{"compound": "non-crystalline Al2O3–TiO2 (39.9 mol% Al2O3, 60.1 mol% TiO2)", "method": "ML-r²SCAN+rVV10", "remark": "a learned potential made the glass", "mass per unit volume [g/cc]": 3.5}
{"compound": "YSnAg2 intermetallic", "space_group": "Fm-3m, cubic", "method": "ML-r2SCAN meta-GGA", "plasma frequency ω_p [eV]": 5.4}
{"compound": "Nb3Sn4Ga2", "space_group": "C2/m", "method": "ML-r2SCAN meta-GGA", "estimated band gap [eV]": 0.0}
{"compound": "Sc3VO6 (scandium vanadium oxide)", "space_group": "Amm2, orthorhombic", "method": "ML-r2SCAN meta-GGA", "ΔH_f [eV atom⁻¹]": -3.5}